Cl1 F1 Sn1 (Pnma) | ML-r2SCAN+rVV10 | cohesive energy with spin-orbit coupling: 3.62 eV/atom
O20 Pt3 Sm6 Te4 (C2/c) | ML-r2SCAN with spin–orbit coupling | conduction spin splitting coefficient α: 0.0000 eV Å